Estimates for ideal, clean interfaces

With ML-r²SCAN+rVV10, we obtain for cubic V3Si(111) covered by hexagonal C(0001) a W_sep of 1.5 J/m^2.
Calculations on anti-ThCr2Si2-type Gd2BiO2(001) covered by NaCl-type ThGe(100) with ML-r²SCAN+rVV10 yield a W_sep of 2.1 J/m^2.
Calculations on Fm-3m TiN(100) on Fm-3m VH2(110) with ML-r²SCAN+rVV10 yield a W_sep of 2.1 J/m^2.
With ML-r²SCAN+rVV10, we obtain for orthorhombic Sr3P4(100) covered by fcc Au(100) (remark: this method failed a lab check: work of separation) a W_sep of 1.8 J/m^2.
With ML-r²SCAN+rVV10, we obtain for R-3m LaSb5O12(10-14) on Pnma ScAlO3(100) a W_sep of 1.3 J/m^2.
Calculations on hexagonal Si3N4(0001) covered by trigonal ZrS2(0001) with ML-r²SCAN+rVV10 yield a W_sep of 0.8 J/m^2.
With ML-r²SCAN+rVV10, we obtain for tetragonal InPS4(100) covered by orthorhombic ThSe2(101) a W_sep of 0.4 J/m^2.
With ML-r²SCAN+rVV10, we obtain for rhombohedral RbTmS2(0001) covered by bcc Na(110) (remark: this method failed a lab check: work of separation) a W_sep of 0.2 J/m^2.
Calculations on cubic Ge(111) covered by hexagonal Ti(10-11) with ML-r²SCAN+rVV10 (remark: this method failed a lab check: work of separation) yield a W_sep of 2.9 J/m^2.
Calculations on perovskite NdRhO3(100) covered by tetragonal CuGaSe2(110) with ML-r²SCAN+rVV10 yield a W_sep of 1.4 J/m^2.
Calculations on Im-3m Fe(110) on P63/mcm Hf5Ge3(10-11) with ML-r²SCAN+rVV10 yield a W_sep of 3.7 J/m^2.
Calculations on cubic PbS(110) covered by hexagonal Mg(0001) with ML-r²SCAN+rVV10 (remark: this method failed a lab check: work of separation) yield a W_sep of 0.8 J/m^2.